SrN7Ga8O16 in P1 | ML-r²SCAN | predicted electronic band gap 0.65 eV
crystalline Zr₃WC₄/amorphous ZrO₂ gate stack | ML-r²SCAN (remark: a learned potential made the glass; this method failed a lab check) | effective gate work function φ_m,eff 3.96 eV
a-Al₁₉.₄Si₁₄.₃Ti₂.₉O₆₃.₄ | an ML model of a learned potential | ρ 2.60 g/cc
1L-GaTe contacted by VN (100) | ML-r²SCAN+rVV10 | unrelaxed separation energy per unit area 0.40 J m⁻²
Mg₂CuO₃ in P4/nmm | ML-HSE06 | predicted electronic band gap 2.57 eV
CaMnSi(PO4)3 in Cc | ML-r²SCAN+U | hole effective mass m_p* 3.4 m_e
V₃Rh/BeTe (110) metal-semiconductor junction | ML-r²SCAN | specific interface energy γ_i 1.32 J m⁻²
PbMgZn5In8Se20 in P2 | ML-HSE06 | predicted electronic band gap 1.11 eV
1L-SnSe contacted by Y (0001) | ML-r²SCAN+rVV10 with HSE06 band edges (remark: this method failed a lab check) | n-type Schottky barrier 0.71 eV
YB₁₂/InAs (001) metal-semiconductor junction | ML-r²SCAN with HSE06 band edges (remark: this method failed a lab check) | n-type Schottky barrier -0.48 eV
Sn (100) on top of Mo₂N (100) | ML-r²SCAN+rVV10 (remark: this method failed a lab check) | ideal work of separation 2.14 J m⁻²
SbNdO4 in Pc | ML-r²SCAN | electron band mass 0.51 m_e
ThRa₆O₈ in Fm3̄m | ML-r²SCAN | r2SCAN high-frequency relative permittivity 3.72
yttrium orthovanadate in I4₁/a, Y and V on each other's sites, charge: 0 | ML-r²SCAN | defect formation energy E_form of a closely spaced antisite pair 4.71 eV
iron-molybdenum-tantalum amorphous alloy (54 at.% Fe, 35 at.% Mo and 11 at.% Ta) | ML-r²SCAN (remark: a learned potential made the glass; the modulus is about 15% above a fully relaxed glass's) | elastic modulus (E) 151 GPa
Sc₂Sr₂O₅(010) slab in Pbam | ML-r²SCAN | IP 4.56 eV
In₀.₂₅Ga₀.₇₅As₀.₁₈₇₅Sb₀.₈₁₂₅/In₀.₅Al₀.₅As₀.₅Sb₀.₅, (001) orientation, at the in-plane lattice constant of In₀.₈₇₅Al₀.₁₂₅As | ML-HSE06 + SOC (remark: this method failed a lab check) | E_c(In₀.₅Al₀.₅As₀.₅Sb₀.₅) - E_c(In₀.₂₅Ga₀.₇₅As₀.₁₈₇₅Sb₀.₈₁₂₅) 0.24 eV
In0.5625Ga0.4375As0.8125Sb0.1875/Cd0.375Mg0.625Se0.8125Te0.1875 on GaSb(001) | ML-HSE06 + SOC (remark: this method failed a lab check) | E_c(Cd₀.₃₇₅Mg₀.₆₂₅Se₀.₈₁₂₅Te₀.₁₈₇₅) - E_c(In₀.₅₆₂₅Ga₀.₄₃₇₅As₀.₈₁₂₅Sb₀.₁₈₇₅) 0.83 eV
YMo6Se8 in R-3, (0001) surface | ML-r²SCAN | vacuum work function 4.39 eV
In₂CuPSe₂ in I4̄m2 | ML-r²SCAN+rVV10 (remark: without LO-TO splitting) | ω_max(Γ) 316 1/cm
Ba2RhZrO6 in Fm-3m | ML-HSE06 | predicted electronic band gap 0.04 eV
InAs₀.₃₁₂₅Sb₀.₆₈₇₅/In₀.₂₅Al₀.₇₅Sb, (001) orientation, at the in-plane lattice constant of InSb | ML-HSE06 + SOC (remark: this method failed a lab check) | E_c(In₀.₂₅Al₀.₇₅Sb) - E_c(InAs₀.₃₁₂₅Sb₀.₆₈₇₅) 1.07 eV
Ir₂Mg₃Y₄(113) slab in P2/m | ML-r²SCAN | surface energy γ 0.99 J m⁻²
IrSi₃As₃ in Cmc2₁ | ML-r²SCAN | predicted electronic band gap 1.09 eV